Machine-learning estimates, not calculations

According to ML-predicted HSE06, a vacancy of Si next to interstitial Ni in silicon (remark: shallow levels aren't counted) has a 0/-1 thermodynamic level (from VBM) of 0.57 eV.
According to estimated HSE06, a tellurium atom occupying an oxygen site beside nitrogen replacing an oxygen atom in α-quartz SiO2 (remark: shallow levels aren't counted) has a ε(+3/+2) above the valence band maximum of 0.28 eV.